{"compound": "LuZnCd3GaO7", "space_group": "R-3c", "method": "ML-r²SCAN", "shear modulus [GPa]": 44.5}
{"compound": "lutetium orthoaluminate (LuAlO3)", "space_group": "Pnma", "system": "V_{O} migration, ion charge: -2, path: the easiest", "method": "ML-HSE06 on a learned potential's paths", "migration barrier [eV]": 0.74}
{"compound": "melt-quenched amorphous Y0.72Ti0.28Ox", "method": "ML-r2SCAN with HSE06's shift", "remark": "a learned potential made the glass; this method failed a lab check", "estimated Tauc gap [eV]": 4.57}
{"compound": "RbGaSnTe4", "space_group": "P4/n", "system": "temperature: 300", "method": "ML-r2SCAN+rVV10", "mean lattice thermal conductivity with one isotope of each element at 300 K by the Boltzmann equation in r2SCAN [W/(m K)]": 0.70}
{"compound": "Ga7BN8", "space_group": "Cm", "system": "O_{N} defect, growth conditions most conducive to defect formation", "method": "ML-r2SCAN with HSE06 band edges", "remark": "further charges may be stable", "formation energy with Fermi level in mid gap [eV]": -0.21}
{"compound": "amorphous Hf47Si37Al16 oxide", "method": "ML-r²SCAN", "remark": "a learned potential made the glass", "static dielectric constant": 10.2}
{"compound": "melt-quenched amorphous Al0.74K0.26Ox", "method": "ML-r²SCAN", "remark": "a learned potential made the glass", "static dielectric constant": 7.47}
{"compound": "HfCo2Si2Ir", "space_group": "P3c1", "system": "(11-20) surface plane", "method": "ML-r²SCAN", "surface energy [J/m2]": 2.22}
{"compound": "Ac10Y5In3Se16S8", "space_group": "Pmmm", "method": "ML-r2SCAN+rVV10", "shear modulus [GPa]": 29.3}
{"compound": "Sr3Al2As4", "space_group": "C2/c", "system": "As_{i} defect", "method": "ML-HSE", "remark": "further charges may be stable", "transition level above valence band (0/-1) [eV]": 0.62}
{"compound": "CsCdBrCl2", "space_group": "Pnma", "method": "ML-HSE", "estimated band gap [eV]": 4.06}
{"compound": "Ca2N/1L BiOI", "method": "ML-r2SCAN+rVV10 with HSE06 band edges", "remark": "this method failed a lab check", "electron barrier [eV]": -0.73}
{"compound": "amorphous Ge18Si39Ga4S30Se9", "method": "ML-HSE", "remark": "a learned potential made the glass", "estimated gap without tail states [eV]": 2.07}
{"compound": "Tl4As4P12IN3O24", "space_group": "P6/mmm", "system": "Pb_{Tl} defect", "method": "ML-HSE", "remark": "further charges may be stable", "transition level above valence band (0/-1) [eV]": 3.65}
{"compound": "Ga0.5In0.5As/Ga0.625In0.375P interface, strained to GaP (001)", "method": "ML-HSE06+SOC", "remark": "this method failed a lab check", "hole barrier from the first layer into the second [eV]": 0.71}
{"compound": "indium(I) tetraiodoindate(III) (InI2)", "space_group": "P-3m1", "method": "ML-r2SCAN+rVV10", "electron effective mass [m_e]": 0.60}
{"compound": "TiGaFe", "space_group": "Cmcm", "method": "ML-LDA", "shear modulus [GPa]": 81}
{"compound": "CaCdBe2F8", "space_group": "I-4m2", "system": "(001) surface plane, from the bulk band edges", "method": "ML-r²SCAN", "ionization potential [eV]": 9.73}
{"compound": "Al0.0625Ga0.9375As0.9375Sb0.0625/GaAs interface, strained to CdS0.6875Se0.3125 (001)", "method": "ML-HSE06+SOC", "remark": "this method failed a lab check", "electron barrier from the first layer into the second [eV]": -0.01}
{"compound": "Ge3O5(OH)", "space_group": "Cm", "system": "(22-1) surface plane", "method": "ML-r²SCAN", "ionization potential [eV]": 7.05}
{"compound": "BaSrCu2", "space_group": "P-6m2", "method": "ML-r²SCAN", "resistivity at 300 K [μΩ cm]": 23.5}
{"compound": "Zn0.875Mg0.125O/Ga0.125Al0.875N interface, strained to ZnO (10−10)", "method": "ML-HSE06+SOC", "remark": "this method failed a lab check", "electron barrier from the first layer into the second [eV]": 1.13}
{"compound": "PdAl12", "space_group": "R-3m", "method": "ML-r²SCAN", "bulk modulus [GPa]": 97}
{"compound": "W2Mn3Si", "space_group": "R-3m", "method": "ML-r²SCAN", "bulk modulus [GPa]": 238}
{"compound": "Re(0001)/BaO-ended BaZrO3(001) interface", "method": "ML-r2SCAN+rVV10 with HSE06 band edges", "electron barrier [eV]": 1.52}
{"compound": "melt-quenched amorphous Ge–As–Se–S (6 at.% Ge, 35 at.% As, 41 at.% Se and 18 at.% S)", "method": "ML-r2SCAN+rVV10", "remark": "a learned potential made the glass", "Young's modulus [GPa]": 15.0}
{"compound": "melt-quenched amorphous Al0.46Mg0.21Zr0.19Hf0.14Ox", "method": "ML-r2SCAN with HSE06's shift", "remark": "a learned potential made the glass; this method failed a lab check", "estimated Tauc gap [eV]": 5.58}
{"compound": "Si9B3P17", "space_group": "P42/nmc", "method": "ML-r²SCAN", "shear modulus [GPa]": 64}
{"compound": "BaCa5O6", "space_group": "C2/m", "method": "ML-r²SCAN", "estimated band gap [eV]": 3.51}
{"compound": "Li9PrB2Cl4O7", "space_group": "R-3", "method": "ML-r²SCAN", "remark": "without LO-TO splitting", "highest zone-center phonon [cm-1]": 1289}
{"compound": "Sb3V–a-HfO2 interface", "method": "ML-r²SCAN", "remark": "a learned potential made the glass", "unrelaxed work of separation [J/m²]": 0.39}
{"compound": "CaFeScO4", "space_group": "P63mc", "method": "ML-r2SCAN+U", "electron effective mass [m_e]": 11.7}